Task: estimate the ML-r2SCAN+rVV10 and r2SCAN result for orthorhombic NbSr<sub>3</sub>Sb<sub>3</sub>O in Pnma.
Answer: mean longitudinal polar phonon 21.2 meV